Machine-learning estimates, not calculations

| formula | symmetry | case | theory | remark | result |
|---|---|---|---|---|---|
| wurtzite ZnO | - | phosphorus replacing an oxygen atom paired with tin on the zinc site | estimated HSE06 | - | complex binding energy, P_O(-1) + Sn_Zn(+2) → P_O–Sn_Zn(+1) 1.64 eV |
| Hf0.5Zr0.5O2 in hafnia's polar orthorhombic form, with Hf and Zr in alternate (001) planes | - | complex of Cu at a Zr site and substitutional Ta on the Hf sublattice | surrogate HSE06 | shallow levels aren't counted | ε(-2/-3) above the valence band maximum 5.13 eV |
| β-Ga2O3 | - | Ti-on-Ga substitution and Fe occupying one Ga site on neighbouring sites | surrogate HSE06 | - | binding energy evaluated at the conduction band's bottom 0.04 eV |
| SiC | F-43m | substitutional Re on the C sublattice diffusing with a C vacancy in the -2 charge state, 3C | surrogate HSE06 | - | kinetic barrier to long-range diffusion 4.23 eV |
| monoclinic HfO2 | P21/c | B atom occupying a Hf site paired with Sc at a Hf site | surrogate HSE06 | - | stabilization energy of the pair in B_Hf(-1) + Sc_Hf(-1) → B_Hf–Sc_Hf(-2) 0.01 eV |
| Si | - | 0 state of Zr in interstitial configuration, diamond-cubic | ML-estimated HSE06 | - | migration barrier 2.23 eV |